Estimates, from a fitted model

# ML-estimated band gap [electron-volts]; ML-estimated formation enthalpy [eV/atom]
Ga1.78Cu0.22Se2.7: 1.91 -0.73
Na3RhBr0.6Cl5.4: 2.07 -1.56
Li0.1Zn0.9Ge0.94Ga1.06N3: 3.11 -0.51
BaKClCO3: 6.11 -2.41
Ba2MoTeO7: 3.56 -2.42
RbGeF3: 5.16 -2.59
In0.6Ga0.4As0.82P0.18: 0.96 -0.34
F7Mn3Tl: 5.93 -2.74